Machine-learning estimates, not calculations

compound	system	theory	remark	transition level above valence band (0/-2) [eV]
polar orthorhombic HfO2	W on Hf's site next to interstitial Cu	ML-estimated HSE06	shallow levels aren't counted	4.82